- KTbCaTe3 (No. 63), (010) facet: ML-r²SCAN+rVV10 (remark: 4f levels left out) ionization energy 3.40 eV